According to ML-r2SCAN, quasi-harmonic to first order, AlIr2 (P6/mmm, no. 191) has a direction-averaged linear expansion coefficient αL(300 K) computed with the r2SCAN functional of 7.7 ppm/K.
At the ML-r2SCAN+rVV10 level, the Hf(0001)/GeO2(100) (rutile structure) interface (remark: this method failed a lab check) shows an interfacial cleavage energy of 4.66 J m-2.